Machine-learning estimates, not calculations

According to surrogate HSE06, the (Pt_Si–Pd_Si) defect complex in c-Si has a binding energy E_b for (Pd_Si-Pt_Si)[0] formed from Pd_Si[0] + Pt_Si[0] (positive means attraction) of 1.22 eV.